AlVO4 (P-1), F on O's site by ML-r2SCAN with HSE06 band edges (remark: further charges may be stable) → transition level above valence band (+1/0) 2.8 eV
tetragonal SmPaO4 (I41/amd), samarium interstitial by ML-DD-RSH-CAM (remark: further charges may be stable; 4f levels left out) → transition level above valence band (+1/0) 4.7 eV
tetragonal MgHg2CdTe4 (I-42m), promethium substitutional on mercury by ML-HSE06 hybrid DFT (remark: further charges may be stable; 4f levels left out) → transition level above valence band (+1/0) 1.1 eV
monoclinic Rb2CdSnS4 (C2/c), rubidium interstitial by ML-r2SCAN+rVV10 with HSE06 band edges (remark: further charges may be stable) → transition level above valence band (+1/0) 2.5 eV
orthorhombic PrCuPdS3 (P212121), antisite palladium on the copper sublattice by ML-DD-RSH-CAM (remark: further charges may be stable; 4f levels left out) → transition level above valence band (+1/0) 0.7 eV
spinel Mg2GeO4, fluorine substitutional on oxygen by ML-r2SCAN with HSE06 band edges (remark: further charges may be stable) → transition level above valence band (+1/0) 4.1 eV
Ca6LaSc2Ta3O18 (R3), O vacancy by ML-DD-RSH-CAM (remark: further charges may be stable) → transition level above valence band (+1/0) 5.5 eV
rhombohedral HgCdSeS (R3m), indium substitutional on cadmium by ML-DD-RSH-CAM (remark: further charges may be stable) → transition level above valence band (+1/0) 1.0 eV